Surrogate-model predictions

ML-estimated HSE06 hybrid DFT run on polar orthorhombic HfO2 (Pca2_1, orthorhombic), yttrium–sodium defect pair (Y_Hf–Na_Hf) finished: binding energy (positive if they attract) (Na_Hf(-1) + Y_Hf(-1) → Na_Hf–Y_Hf(-2)) = 0.1 eV
ML-HSE06 hybrid DFT run on HfZrO4 (Pc, monoclinic), beryllium–cadmium defect pair (Be_i–Cd_Zr), ordered alloy phase (remark: shallow levels aren't counted) finished: transition level above valence band (+1/0) = 0.68 eV
estimated HSE06 hybrid DFT run on ZnO, carbon–titanium defect pair (C_i–Ti_Zn) finished: binding energy (positive if they attract) (between neutral defects) = 0.51 eV
ML-predicted HSE06 hybrid DFT run on Si, chlorine–germanium defect pair (Cl_i–Ge_Si) finished: binding energy (positive if they attract) (Ge_Si(0) + Cl_i(0) → Ge_Si–Cl_i(0)) = -0.05 eV
estimated HSE06 hybrid DFT run on θ-Al2O3 (C2/m, monoclinic), beryllium–silver defect pair (Be_Al–Ag_Al) finished: binding energy (positive if they attract) (between neutral defects) = 0.65 eV
surrogate HSE06 hybrid DFT run on 4H-SiC (P63mc), B on Si's site next to interstitial F (remark: shallow levels aren't counted) finished: transition level above valence band (0/-2) = 2.16 eV
estimated HSE06 hybrid DFT run on GaN, vacancy–sulfur defect pair (V_Ga–S_N) finished: binding energy (positive if they attract) (S_N(+1) + v_Ga(-3) → S_N–v_Ga(-2)) = 2.9 eV
ML-HSE06 hybrid DFT run on quartz (SiO2) (P3_221, trigonal), scandium–sulfur defect pair (Sc_Si–S_O) finished: binding energy (positive if they attract) (S_O(+2) + Sc_Si(+1) → S_O–Sc_Si(+3)) = 4.83 eV
ML-estimated HSE06 hybrid DFT run on β-Si3N4 (P63/m), interstitial C next to interstitial Fe finished: binding energy (positive if they attract) (between neutral defects) = 1.95 eV
surrogate HSE06 hybrid DFT run on wurtzite AlN (P63mc), Nb on Al's site next to W on Al's site finished: binding energy (positive if they attract) (Nb_Al(0) + W_Al(+1) → Nb_Al–W_Al(+1)) = 0.79 eV
ML-predicted HSE06 hybrid DFT run on rutile GeO2, carbon–boron defect pair (C_i–B_Ge) finished: binding energy (positive if they attract) (B_Ge(-1) + C_i(+2) → B_Ge–C_i(+1)) = 3.06 eV
ML-predicted HSE06 hybrid DFT run on C (Fd-3m, cubic), germanium–gallium defect pair (Ge_C–Ga_C) finished: binding energy (positive if they attract) (Fermi level at mid-gap) = -2.57 eV
estimated HSE06 hybrid DFT run on rhombohedral LaAlO3, zirconium–zirconium defect pair (Zr_La–Zr_La) (remark: shallow levels aren't counted) finished: transition level above valence band (+2/0) = 4.65 eV
estimated HSE06 hybrid DFT run on baddeleyite (ZrO2), tellurium–phosphorus defect pair (Te_O–P_Zr) (remark: shallow levels aren't counted) finished: transition level above valence band (+7/+5) = 0.41 eV
surrogate HSE06 hybrid DFT run on wurtzite BeO, hafnium hopping between interstitial positions, charge state +2 finished: migration barrier = 1.57 eV
estimated HSE06 hybrid DFT run on cubic Sc2O3 (Ia-3, cubic), strontium–antimony defect pair (Sr_Sc–Sb_Sc) finished: binding energy (positive if they attract) (Fermi level at the conduction band's bottom) = -0.29 eV